Estimated by a model fitted to DFT

I4/mcm SrS2(001) on Fm-3m PbS(100) by ML-estimated r²SCAN+rVV10 -> work of separation 0.37 J/m²
P63/mmc PdTe(10-10) on I4/mmm Sm2O2Te(103) by ML-estimated r²SCAN+rVV10 (remark: this method failed a lab check: work of separation) -> work of separation 0.57 J/m²
I4/mmm NbGa3(101) on Pm-3m ZrIr3(111) by ML-estimated r²SCAN+rVV10 -> work of separation 4.18 J/m²
CuAu(101) deposited on FeSi-structured CoSi(110) by ML-estimated r²SCAN+rVV10 (remark: this method has passed no lab check, and failed one on pairs that react) -> work of separation 2.49 J/m²
TiSi2(111) (Fddd)/rhombohedral Ba3Nb2O8(01-12) interface by ML-estimated r²SCAN+rVV10 (remark: this method failed a lab check: work of separation) -> work of separation 0.76 J/m²
tetragonal Pa(110)/hexagonal WS2(0001) interface by ML-estimated r²SCAN+rVV10 (remark: this method failed a lab check: work of separation) -> work of separation 1.93 J/m²
cubic Ni(100)/orthorhombic Pt2Ge3(201) interface by ML-estimated r²SCAN+rVV10 -> work of separation 3.73 J/m²
cubic TbTe(100)/orthorhombic PdSi(101) interface by ML-estimated r²SCAN+rVV10 -> work of separation 1.57 J/m²
tetragonal Cs2HgO2(001)/cubic CsBr(110) interface by ML-estimated r²SCAN+rVV10 -> work of separation 0.21 J/m²
monoclinic TaSb2(001)/cubic LaMg3(111) interface by ML-estimated r²SCAN+rVV10 -> work of separation 2.69 J/m²
cubic SrPo(100)/cubic BaO(100) interface by ML-estimated r²SCAN+rVV10 -> work of separation 0.49 J/m²
cubic Rh(100)/monoclinic Ni3Sn4(100) interface by ML-estimated r²SCAN+rVV10 -> work of separation 3.54 J/m²